## orthorhombic InZnSc3 (Cmcm), interstitial Sc diffusion, path: the easiest
ML-r²SCAN on a learned potential's paths results
migration energy barrier: 0.32 eV

## rhombohedral SnTl2MgY2Te6 (R3m), Mg vacancy (V(Mg)) diffusion, ion charge: 1, path: the easiest
ML-r²SCAN on a learned potential's paths results
migration energy barrier: 1.27 eV